Estimated by a model fitted to DFT

According to estimated DFT-r2SCAN, interstitial N (N_i) diffusion in wurtzite zinc oxide (charge state +3) has a migration barrier of 1.42 eV. According to ML-predicted DFT-r2SCAN, interstitial W (W_i) diffusion in θ-alumina (charge state +1) has a migration barrier of 0.87 eV. At the ML-DFT-r2SCAN level, interstitial Mn (Mn_i) diffusion in 4H-silicon carbide (charge state +1) shows a migration barrier of 3.27 eV. At the ML-predicted DFT-r2SCAN level, Ru migration by the interstitial mechanism in TiO2 (space group I41/amd) (anatase, charge +1) shows a migration barrier of 1.36 eV. At the surrogate DFT-r2SCAN level, interstitial Cu (Cu_i) diffusion in tetragonal zirconia (charge state 0) shows a migration barrier of 1.47 eV. According to estimated DFT-r2SCAN, Zr migration by the interstitial mechanism in BeO (space group P63mc) (wurtzite, charge +2) has a migration barrier of 1.73 eV. According to ML-predicted DFT-HSE06, Ru migration by the interstitial mechanism in CdTe (space group F-43m) (zinc-blende, charge +1) has a migration barrier of 0.7 eV. According to ML-estimated DFT-HSE06, interstitial Cl (Cl_i) diffusion in rhombohedral lanthanum aluminate (charge state +3) has a migration barrier of 1.84 eV.